Rough figures, taken from calculations and perturbed at random

formula  symmetry  system  functional  remark  [0 0 1] migration barrier [eV]
monoclinic HfO$_{2}$  P2$_{1}$/c, monoclinic  diffusion of Hf-site In via Hf vacancies, q = -5  approximate r2SCAN  The guest and the vacancy have formal charges of one sign, so they may repel, and be kept together only by the definition  2.87